Surrogate-model predictions

ML-estimated HSE06 run on SiC, Sn substituting Si and migrating via a Si vacancy, q = 0, 3C finished: migration energy = 5.48 eV
ML-estimated r2SCAN run on Sc2O3 [Ia-3], Fe on Sc moving with a neighbouring V_Sc in the +2 charge state, bixbyite finished: hopping barrier for long-range diffusion = 2.96 eV